At the ML-r2SCAN level, Zr2B in C2/c shows a ħω_p of 3.3 eV.
According to ML-r²SCAN+rVV10, Cu9Ni6Sb10 in R3 has a ħω_p of 4.2 eV.
According to ML-r²SCAN, from the Fermi surface, Lu2RuAu3 in P63/mmc has a direction-averaged plasma frequency of 3.3 eV.
At the ML-r2SCAN level, ZrYAs2 in P4/mmm, tetragonal shows a ħω_p of 4.8 eV.